Estimates from a network trained on simulations for possibly hypothetical materials.

When H_i in Y2TeO6 (P321) (at the chemical potential limit most favorable to the defect) is calculated with ML-r²SCAN with HSE06 band edges (remark: further charges may be stable), the formation energy for EF in the middle of the band gap is 0.3 eV.